Surrogate-model predictions for known or invented materials (not first-principles results):

GaTe monolayer supported on Ti2CCl2 / ML-r2SCAN+rVV10 with HSE06 band edges (remark: this method failed a lab check) / Schottky barrier to the conduction band 1.13 eV
GeS monolayer supported on VN(100) / ML-r2SCAN+rVV10 with HSE06 band edges (remark: this method failed a lab check) / Schottky barrier to the conduction band 0.52 eV
monolayer GeSe on Cd(0001) / ML-r2SCAN+rVV10 with HSE06 band edges (remark: this method failed a lab check) / Schottky barrier to the conduction band 0.67 eV
monolayer PtTe2 on HfN(100) / ML-r2SCAN+rVV10 with HSE06 band edges (remark: this method failed a lab check) / Schottky barrier to the conduction band 0.69 eV
MoSSe monolayer (S side down) supported on V(100) / ML-r2SCAN+rVV10 with HSE06 band edges (remark: this method failed a lab check) / Schottky barrier to the conduction band 1.11 eV
PdS2 monolayer supported on CoSi2(111) / ML-r2SCAN+rVV10 with HSE06 band edges (remark: this method failed a lab check) / Schottky barrier to the conduction band 0.76 eV
monolayer PbI2 on Sb(0001) / ML-r2SCAN+rVV10 with HSE06 band edges (remark: this method failed a lab check) / Schottky barrier to the conduction band 0.06 eV
SnO monolayer supported on Au(111) / ML-r2SCAN+rVV10 with HSE06 band edges (remark: this method failed a lab check) / Schottky barrier to the conduction band 1.49 eV
MoSSe monolayer (Se side down) supported on HfSiS / ML-r2SCAN+rVV10 with HSE06 band edges (remark: this method failed a lab check) / Schottky barrier to the conduction band 1.17 eV
ZrNCl monolayer supported on Ag(111) / ML-r2SCAN+rVV10 with HSE06 band edges (remark: this method failed a lab check) / Schottky barrier to the conduction band 0.12 eV
WSSe monolayer (S side down) supported on graphite / ML-r2SCAN+rVV10 with HSE06 band edges (remark: this method failed a lab check) / Schottky barrier to the conduction band 0.49 eV
arsenene monolayer supported on Ta(111) / ML-r2SCAN+rVV10 with HSE06 band edges (remark: this method failed a lab check) / Schottky barrier to the conduction band 1.31 eV
HfSe2 monolayer supported on In(101) / ML-r2SCAN+rVV10 with HSE06 band edges (remark: this method failed a lab check) / Schottky barrier to the conduction band 0.18 eV
MoSSe monolayer (S side down) supported on Au(110) / ML-r2SCAN+rVV10 with HSE06 band edges (remark: this method failed a lab check) / Schottky barrier to the conduction band 0.38 eV
ZrS3 monolayer supported on Cu(110) / ML-r2SCAN+rVV10 with HSE06 band edges (remark: this method failed a lab check) / Schottky barrier to the conduction band 0.22 eV
WSi2N4 monolayer supported on HfN(100) / ML-r2SCAN+rVV10 with HSE06 band edges (remark: this method failed a lab check) / Schottky barrier to the conduction band -0.02 eV
monolayer PtSe2 on Au(110) / ML-r2SCAN+rVV10 with HSE06 band edges (remark: this method failed a lab check) / Schottky barrier to the conduction band 0.79 eV
MoSSe monolayer (S side down) supported on Y(0001) / ML-r2SCAN+rVV10 with HSE06 band edges (remark: this method failed a lab check) / Schottky barrier to the conduction band 0.57 eV
PdSe2 monolayer supported on Cd(0001) / ML-r2SCAN+rVV10 with HSE06 band edges (remark: this method failed a lab check) / Schottky barrier to the conduction band 0.60 eV
ZrNCl monolayer supported on Ir(110) / ML-r2SCAN+rVV10 with HSE06 band edges (remark: this method failed a lab check) / Schottky barrier to the conduction band 0.12 eV
WSSe monolayer (S side down) supported on Ca2N / ML-r2SCAN+rVV10 with HSE06 band edges (remark: this method failed a lab check) / Schottky barrier to the conduction band 0.49 eV
ZrNCl monolayer supported on TaC(100) / ML-r2SCAN+rVV10 with HSE06 band edges (remark: this method failed a lab check) / Schottky barrier to the conduction band 0.03 eV
BiOBr monolayer supported on PtTe / ML-r2SCAN+rVV10 with HSE06 band edges (remark: this method failed a lab check) / Schottky barrier to the conduction band -0.04 eV
ZrS2 monolayer supported on Rh(111) / ML-r2SCAN+rVV10 with HSE06 band edges (remark: this method failed a lab check) / Schottky barrier to the conduction band 0.64 eV
PtTe2 monolayer supported on PtTe / ML-r2SCAN+rVV10 with HSE06 band edges (remark: this method failed a lab check) / Schottky barrier to the conduction band 0.79 eV
BiOCl monolayer supported on Nb(110) / ML-r2SCAN+rVV10 with HSE06 band edges (remark: this method failed a lab check) / Schottky barrier to the conduction band -0.45 eV
phosphorene monolayer supported on Cu(110) / ML-r2SCAN+rVV10 with HSE06 band edges (remark: this method failed a lab check) / Schottky barrier to the conduction band 0.44 eV
BiOBr monolayer supported on AuAl2(111) / ML-r2SCAN+rVV10 with HSE06 band edges (remark: this method failed a lab check) / Schottky barrier to the conduction band -0.49 eV
PtSe2 monolayer supported on Cr(100) / ML-r2SCAN+rVV10 with HSE06 band edges (remark: this method failed a lab check) / Schottky barrier to the conduction band 1.59 eV
BiOBr monolayer supported on IrTe2 / ML-r2SCAN+rVV10 with HSE06 band edges (remark: this method failed a lab check) / Schottky barrier to the conduction band 0.17 eV
WSi2N4 monolayer supported on NiSi2(111) / ML-r2SCAN+rVV10 with HSE06 band edges (remark: this method failed a lab check) / Schottky barrier to the conduction band 1.47 eV
monolayer SnO on Hf(0001) / ML-r2SCAN+rVV10 with HSE06 band edges (remark: this method failed a lab check) / Schottky barrier to the conduction band 1.60 eV